Surrogate-model predictions (not first-principles results).

* Mg$_3$As$_4$P$_2$O$_{18}$ [C2/m, #12]: ML-HSE06, on the structure from r2SCAN+U high-frequency relative permittivity 3.0